{"compound": "Fe6CoAsO13(001)", "space_group": "P212121, orthorhombic", "system": "from the bulk band edges", "method": "ML-HSE06", "ionization potential (IP) [eV]": 7.68}
{"compound": "K2MgF4", "space_group": "I4/mmm", "system": "(001) surface, from the bulk band edges", "method": "ML-r²SCAN+rVV10", "ionization potential (IP) [eV]": 6.76}